Calculated results with some random noise added

monoclinic HfO2, Ca on Hf's site next to Sr on Hf's site by approximate HSE06 (remark: the host may rearrange around Ca_Hf–Sr_Hf(-2)) => -2/-4 level, VBM-referenced 2.69 eV